Values estimated by a neural network for possibly hypothetical materials

At the ML-r2SCAN+rVV10 level, K2TeSe2 [Cmc21] shows an electron effective mass of 0.39 m_e. According to ML-r2SCAN, monoclinic Ba7Sr8In16PbSe40 [#9] has an electron effective mass of 0.57 m_e. At the ML-r2SCAN+rVV10 level, AlSb [P63mc] shows an electron effective mass of 0.33 m_e. At the ML-r2SCAN+U level, monoclinic AcCo2(PO4)2·2H2O [#12] shows an electron effective mass of 33 m_e. At the ML-r2SCAN+rVV10 level, triclinic H12C8N4O9 [#2] shows an electron effective mass of 7.1 m_e. According to ML-r2SCAN+rVV10, monoclinic gallium aluminum selenide (GaAl5Se6) [#12] has an electron effective mass of 0.49 m_e. According to ML-r2SCAN+rVV10, orthorhombic barium neodymium selenide (BaNd2Se4) [#62] has an electron effective mass of 0.51 m_e. According to ML-r2SCAN+rVV10, wurtz-stannite Cu2ZnGeTe4 has an electron effective mass of 0.31 m_e.